1. amorphous Ti43B33Hf24 oxide: ML-r2SCAN with HSE06's shift (remark: a learned potential made the glass; this method failed a lab check) estimated Tauc gap 4.2 eV
2. amorphous Ti₀.₇₆Al₀.₁₂Ta₀.₁₂O₂: ML-r2SCAN with HSE06's shift (remark: a learned potential made the glass; this method failed a lab check) estimated Tauc gap 4.1 eV
3. amorphous Hf₀.₇₁Si₀.₂₃Zr₀.₀₆Ox: ML-r2SCAN with HSE06's shift (remark: a learned potential made the glass; this method failed a lab check) estimated Tauc gap 5.6 eV
4. amorphous Al50Te36B14 oxide: ML-r2SCAN with HSE06's shift (remark: a learned potential made the glass; this method failed a lab check) estimated Tauc gap 4.1 eV